Estimates for ideal, clean interfaces

* PtIn$_2$(111) deposited on zirconium nitride (100): estimated r²SCAN+rVV10 work of separation 1.45 J/m²
* Fm-3m ZrC(100) on P6222 NbGe2(10-10): estimated r²SCAN+rVV10 work of separation 2.41 J/m²
* Cu$_3$Sn(001) deposited on lanthanum monoselenide (100): estimated r²SCAN+rVV10 work of separation 1.49 J/m²
* iron disilicide (110) deposited on copper cadmium germanium sulfide (010): estimated r²SCAN+rVV10 work of separation 1.25 J/m²
* palladium monosilicide (011) deposited on platinum silicide (101): estimated r²SCAN+rVV10 work of separation 2.37 J/m²
* strontium(10-11) deposited on Ni$_5$Ge$_3$(110): estimated r²SCAN+rVV10 work of separation 2.14 J/m²
* pentatitanium trisilicide (10-10) deposited on β-W(100): estimated r²SCAN+rVV10 work of separation 5.24 J/m²
* K(110) on Na2O(111) (antifluorite structure): estimated r²SCAN+rVV10 (remark: this method failed a lab check: a work of adhesion's change between two substrates) work of separation 0.23 J/m²
* aluminum(001)/Ti-terminated 312 MAX-structured titanium silicon carbide (0001) interface: estimated r²SCAN+rVV10 (remark: this method has passed no lab check, and failed one on pairs that react) work of separation 4 J/m²
* dihafnium sulfide (10-10) deposited on yttrium oxyfluoride (0001): estimated r²SCAN+rVV10 (remark: this method failed a lab check: work of separation) work of separation 0.75 J/m²
* sodium(110)/N-terminated ε-Fe2N-structured ditantalum nitride (−12−11) interface: estimated r²SCAN+rVV10 (remark: this method has passed no lab check, and failed one on pairs that react) work of separation 1.09 J/m²
* Pnma P2O5(100) on R-3c AlF3(10-14): estimated r²SCAN+rVV10 work of separation 0.84 J/m²
* Pnma GeS(100) on P63mc CdS(10-10): estimated r²SCAN+rVV10 work of separation 0.4 J/m²
* F-43m InAs(110) on P42/mnm GeO2(110): estimated r²SCAN+rVV10 work of separation 0.9 J/m²
* Pd$_3$Sn(100) deposited on zirconium nitride (100): estimated r²SCAN+rVV10 work of separation 2.86 J/m²
* Fm-3m Al(100) on Pnma Cd2GeAs4(001): estimated r²SCAN+rVV10 (remark: this method failed a lab check: work of separation) work of separation 0.94 J/m²
* ZrRu(110) deposited on copper(II) sulfide (0001): estimated r²SCAN+rVV10 work of separation 3.08 J/m²
* erbium antimonide (100) deposited on lead(111): estimated r²SCAN+rVV10 work of separation 0.82 J/m²
* tantalum(110)/Mo-terminated A15-structured trimolybdenum silicide (001) interface: estimated r²SCAN+rVV10 (remark: this method has passed no lab check, and failed one on pairs that react) work of separation 4.53 J/m²
* Pm-3m CuAu3(110) on Fm-3m HoS(100): estimated r²SCAN+rVV10 work of separation 2.06 J/m²
* Im-3m W(111) on P42/mnm SnO2(100): estimated r²SCAN+rVV10 (remark: this method failed a lab check: work of separation) work of separation 3.12 J/m²
* hexagonal boron nitride (0001) deposited on YNiSb(110): estimated r²SCAN+rVV10 work of separation 0.42 J/m²
* P42/mnm RuIn3(101) on P-4m2 InGaP2(100) [zincblende (110)]: estimated r²SCAN+rVV10 work of separation 1.52 J/m²
* trigonal germanium dioxide (10-10) deposited on ferroelectric orthorhombic hafnium oxide (210): estimated r²SCAN+rVV10 work of separation 3.04 J/m²